Provenance: each value below was estimated by a machine-learned model emulating the named method, and none was calculated or measured. Some random noise has been added.

Here the work of separation (relaxed, with the impurity staying on whichever surface gives the lower energy) for NiAl(110) bonded to ZrSi(111) (FeB structure) with 13.0 atoms/nm² of S in between (remark: not checked against measurements) is given by estimated r2SCAN as 1.5 J/m².
For the Sn-on-Si substitution and Ga on the Ge sublattice on neighbouring sites in SiGe (F-43m), the neutral-state binding energy at the estimated HSE06 level of theory is -0.3 eV.
The binding energy of the added interstitial obtained with estimated HSE06 for the vacancy-dopant cluster N3V in germanium after capturing interstitial Nb (remark: all defects neutral) is 4.0 eV.
For the Ir(001)/Fe2P-type Pd2Si(0001) interface after the addition of P at an areal density of 5.5 nm^-2 (remark: this method has passed no lab check, and failed one on pairs that react), estimated r2SCAN+rVV10 gives the work of separation as 2.4 J/m².
The predicted pair binding energy for a single vanadium adatom directly beside a single O atom replacing Se in monolayer MoSe2 (remark: all defects neutral), using estimated HSE06, is 0.8 eV.
For the dopant-decorated vacancy BeV in Si with interstitial Pt attached (remark: all defects neutral), the estimated HSE06 incremental interstitial binding energy is about 4.9 eV.
Estimated r2SCAN+rVV10 puts the relaxed adhesion energy (work per area to split the interface, minimized over which surface keeps the impurity) for rock salt-type NaF(001) covered first with 8.0e14 atoms/cm² of Cl and then with Cr(110) (remark: this method failed a lab check: a work of adhesion's change between two substrates) at 0.30 J/m².
With the estimated r2SCAN+rVV10 functional, the work of separation (relaxed separated slabs minus the joined interface, per unit area, with the impurity on its preferred side) for Pt(111) in contact with VN(001) (rock salt structure) across an interface containing an amount of H equivalent to 1/2 ML (remark: this method has passed no lab check, and failed one on pairs that react) works out to 1.5 J/m².
The estimated r2SCAN+rVV10 work of adhesion (energy per area to part the interface into relaxed surfaces, leaving the impurity where the energy is lower) for Ba(110)/Ta2Si(112) (CuAl2 structure) with Zr at an areal density of 11.4 nm^-2 between film and substrate (remark: this method has passed no lab check, and failed one on pairs that react) is 1.5 J/m².
The estimated r2SCAN value of the separation energy per unit area (after relaxation, impurity kept on the side that minimizes the energy) for Sn(100) bonded to MoB2(10-14) (rhombohedral MoB2 structure) with 6.4e14 atoms/cm² of Mn in between (remark: not checked against measurements) is 2.8 J/m2.
For Ga occupying one Ge site at the buried interface of Pt2Ga3 (relaxed from COD 7221119)-covered Ge(001) (remark: an idealized interface), estimated r2SCAN gives the dopant segregation energy (best interface site relative to the semiconductor interior, negative if the interface is preferred) as about -0.5 eV.
Estimated r2SCAN segregation energy per atom (most stable interface position minus a position inside the semiconductor) for As substituting for Si located at the SiGe(110)/Re boundary (remark: an idealized interface): -1.0 eV.
